1. amorphous SiO2/HfO2 with an oxide layer of 50% Eu and 50% W, at 10.9×10¹⁴ cations/cm²: ML-DFT (r2SCAN) (remark: a learned potential made the glass; this method failed a lab check; the HfO2 is largely crystalline) threshold shift -0.291 V
2. Yb3Mn6Bi2RuRh (R3m): ML-DFT (r2SCAN) shear modulus 35.8 GPa
3. HfOs on AlGaAs2(001): ML-r2SCAN with HSE06 band edges (remark: this method failed a lab check) electron barrier 0.83 eV
4. Ga1 N1 (P6_3mc), N_i: ML-hybrid DFT (HSE06) (remark: further charges may be stable) transition level above valence band (0/-1) 2.53 eV